Estimates, from a fitted model

For each compound: ML-estimated bandgap [electronvolts]; ML-estimated formation enthalpy [eV/atom]; ML-estimated bulk modulus K [GPa]
Ge0.103Sn0.927Te: 0.26 -0.30 37.5
MgIn2Se2O2: 2.03 -1.53 70
Sr2As2S3O2: 2.66 -1.66 36.9
Sb2Te0.89Se2.11: 0.42 -0.25 38.7
K2Eu3TcI6Cl6: 2.09 -1.85 17.9
BOBr: 6.35 -1.68 11.6
SrPrAgS3: 2.51 -1.84 56
Bi1.99Yb0.01GdO4Cl: 2.36 -2.18 74
Rb2Be(SeO3)2: 5.24 -1.74 30.2
Tl0.9In0.97Sn0.03Se2: 1.45 -0.57 24.4
S0.05Se0.95: 1.91 0.03 14.7
CsMgCrF: 1.34 -1.25 25.3
CoO0.8S0.2: 1.92 -1.09 144
Mn0.9Fe0.1O2: 1.09 -1.82 178
Mg0.6Sr0.4O: 6.28 -3.08 118
Sr3In2(PO4)4: 4.35 -2.81 77
RuSi0.2Ge0.8: 0.18 -0.42 184
Cd3As1.47P0.53: 0.16 -0.16 58
CuIn0.61Ga0.39S2: 1.80 -0.66 76
SiLi4O4: 7.67 -2.69 87
Sr0.19TiPb0.81O3: 3.37 -2.69 96
BaZn3SiP4: 1.49 -0.62 63
BiCuOS0.15Se0.85: 0.82 -0.73 83
CuGaBr4: 3.47 -0.92 16.8
CrO6Pr2: 2.12 -2.95 107
KFe2Pr0.25Bi0.75O5: 1.93 -1.81 105
BiPSe: 0.59 -0.20 45.2
Ag2Sn0.14Ge0.86S3: 1.91 -0.31 51
Ag8Ge0.4Sn0.6Te6: 0.57 -0.15 40.2
Li0.02Tl0.98BiS2: 0.57 -0.38 35.9
AgNb(SO4)2: 2.95 -1.69 38.4
Sr4Co0.94Fe0.06SbO8: 1.78 -2.60 117